crystal & symmetry & case & functional & remark & result \\
\hline
FrHgF$_{3}$(1 1 0) surface & Pm-3m & from the bulk band edges & ML-r2SCAN & - & E$_{vac}$ − E$_{VBM}$ 6.78 eV \\
HfTi$_{2}$C$_{3}$ & P-3m1 & - & ML-r2SCAN & - & room-temperature resistivity 13.0 μΩ-cm \\
NdSb & Fm-3m & - & ML-PBEsol + spin-orbit coupling & - & room-temperature resistivity 24.8 μΩ-cm \\
Ca₄AuInN₂ & Amm2 & - & ML-r2SCAN & - & shear modulus 28.8 GPa \\
NiBrF & R-3m & (02-21) surface & ML-r²SCAN+rVV10 & - & E$_{surf}$ 0.45 J/m² \\
Sc$_{6}$IrAg$_{5}$(1 0 0) surface & Cmmm & - & ML-r2SCAN & - & work function φ 3.62 eV \\
Mg(0001) on rock salt-structured TaN(110) & - & - & ML-r²SCAN+rVV10 & this method failed a lab check & ideal work of separation 2.57 J/m² \\
Sc$_{2}$V$_{2}$C$_{3}$(1 0 1) surface & C2/m & - & ML-r2SCAN & - & work function φ 3.61 eV \\
Pb(001) on Zr-terminated SrZrO$_{3}$(010) & - & - & ML-r²SCAN+rVV10 with HSE06 band edges & - & n-type SBH 1.96 eV \\
SrTiO$_{3}$(100)/Cu$_{2}$GeSe$_{3}$(010) stack & - & - & ML-r²SCAN+rVV10 with HSE06 band edges & - & valence band step from the substrate to the film -2.29 eV \\
amorphous Hf76As24 oxide & - & - & ML-r²SCAN+rVV10 & a learned potential made the glass & Young modulus 121 GPa \\
Zr$_{2}$Si$_{2}$VS & P4/nmm & - & ML-r2SCAN & - & predicted band gap 0.00 eV \\